Estimates for ideal, clean interfaces

## R3̄m HgIn(011̄2) on P2₁/c MoO₂(010)
estimated r2SCAN+rVV10 results
interface separation energy: 0.89 J/m2